About these data: all values are estimated by a machine-learned model of the named method and are neither calculated nor measured. Some random noise has been added.

ML-HSE06 puts the neutral complex binding energy for one C atom in an interstitial position next to a single Cr interstitial in SiGe, ordered as zinc blende (the real alloy is random) at 1.63 eV.
In the ML-HSE06 description of Cu at an interstitial site adjacent to Sb at a site normally held by Si in silicon, the binding energy (energy released when two neutral defects form a neutral pair) is 0.16 eV.
The short answer is that the ML-HSE06 pair dissociation energy (energy needed to split the neutral pair into isolated neutral defects) for the nearest-neighbour pair of substitutional Ag on the Ge site and one Pt atom in an interstitial position in SiGe (F-43m) is 1.92 eV.
With ML-HSE06, the pair binding energy (neutral charge states, negative if unbound) for a defect pair in germanium with Se on the Ge sublattice next to a single Fe interstitial is 1.1 eV.
Result for a complex of one vacancy and two Ga on adjoining lattice sites in Ge with the B_i defect attached (remark: all defects neutral), ML-HSE06 level, interstitial trapping energy: 5.0 eV.
In this work, the binding energy (drop in energy from two distant neutral defects to one neutral pair) for Re substituting for Si directly beside a single Li interstitial in SiGe, ordered as zinc blende (the real alloy is random) at the ML-HSE06 level is 1.6 eV.
